Estimated by a model fitted to DFT

Within estimated r2SCAN+rVV10, a film of fcc Cu(100) on tetragonal InGaAs2(100) [zincblende (110)] (remark: this method failed a lab check: work of separation) is found to have a work per unit area to separate the interface into two free surfaces of 1.74 J/m².
I41md NbAs(101) on Pm-3m MgAu(111) was studied in estimated r2SCAN+rVV10, where its work per unit area to separate the interface into two free surfaces equals 1.99 J/m².
Within estimated r2SCAN+rVV10, a film of tetragonal FeF2(101) on tetragonal MgF2(101) is found to have a work per unit area to separate the interface into two free surfaces of 1.77 J/m².
Within estimated r2SCAN+rVV10, a film of tetragonal ZrAl3(101) on orthorhombic Pd3S(111) is found to have a work per unit area to separate the interface into two free surfaces of 4.42 J/m².
a film of α-Ti3SiC2(0001) on rhombohedral As(0001) was studied in estimated r2SCAN+rVV10, where its work per unit area to separate the interface into two free surfaces equals 2.63 J/m².
Within estimated r2SCAN+rVV10, a film of cubic La(111) on NaTl-type LiGa(111) is found to have a work per unit area to separate the interface into two free surfaces of 1.48 J/m².
Within estimated r2SCAN+rVV10, a film of tetragonal TaP(001) on hexagonal PdTe(10-10) is found to have a work per unit area to separate the interface into two free surfaces of 3.24 J/m².
Within estimated r2SCAN+rVV10, a film of orthorhombic LaRh(111) on tetragonal TaAs(101) is found to have a work per unit area to separate the interface into two free surfaces of 2.7 J/m².